C1 O11 Sr2 Tl2 U2 (space group Pnna) by ML-r²SCAN (remark: without LO-TO splitting) => highest phonon wavenumber at q = 0 (without LO–TO splitting) 1308 1/cm
Ba5 Ge4 Se25 Si6 (space group C2) by ML-r²SCAN+rVV10 => bulk elastic modulus 28.9 GPa
orthorhombic SrSi6N8(110) with a cubic ZnS(100) overlayer, coincidence cell 2 by ML-r²SCAN+rVV10 with HSE06 band edges => valence band offset Ev(ZnS) − Ev(SrSi6N8) 0.19 eV
Al1 Na1 Ru2 (space group I4/mmm) by ML-r²SCAN => resistivity ρ at 300 K 25.5 μΩ-cm